Machine-learning estimates, not calculations

ML-HSE06 predicts that the first-neighbour pair formed by Sn at a site normally held by Al and the Hf-on-Al substitution in wurtzite AlN (remark: shallow levels aren't counted) has a +2/0 thermodynamic level (from VBM) of 3.67 eV. estimated HSE06 predicts that Re at a site normally held by Ga and one La atom in place of a host Ga atom side by side in wurtzite GaN (remark: shallow levels aren't counted) has a (+2/+1) level measured from the valence band maximum of 1.63 eV. ML-estimated HSE06 gives the In_C-O_C pair in 4H-SiC in P63mc (remark: shallow levels aren't counted) a E(+1/-1) − E_VBM of 2.42 eV. ML-estimated HSE06 gives As occupying one Hf site directly beside one In atom in place of a host Zr atom in Hf0.5Zr0.5O2 in hafnia's polar orthorhombic form, with Hf and Zr in alternate (001) planes (remark: shallow levels aren't counted) a position of the -2/-4 level above the VBM of 4.92 eV. surrogate HSE06 gives an extra, interstitial Cu atom paired with an extra, interstitial Na atom in monoclinic HfO2 in P21/c (remark: shallow levels aren't counted) a ε(-1/-2) − E_V of 5.67 eV. ML-predicted HSE06 gives Mg on Si's site next to a vacancy of Si in alpha-quartz SiO2 in P3221 (remark: shallow levels aren't counted) a ε(+1/0) above the valence band maximum of 1.05 eV. ML-HSE06 gives the Ag-on-Si substitution directly beside the Cr_i defect in diamond cubic Si (remark: shallow levels aren't counted) a thermodynamic +1/0 level above the valence band of 0.41 eV. surrogate HSE06 gives Cl substituting for O directly beside one W atom in place of a host Zr atom in monoclinic ZrO2 (remark: shallow levels aren't counted) a +2/+1 level, VBM-referenced of 3.18 eV. estimated HSE06 gives the 1NN complex of a single Mg atom replacing In with a single K interstitial in bixbyite In2O3 (remark: shallow levels aren't counted) a +1/0 thermodynamic level (from VBM) of 0.41 eV.